ML-r²SCAN+rVV10 predicts that GdNbSiN4 (space group P21/c) has a vl of 6.41 km/s.
ML-r²SCAN gives BiZnInO4 (space group Imma) (T/K = 300) a phonon thermal conductivity of 5.5 W/m·K.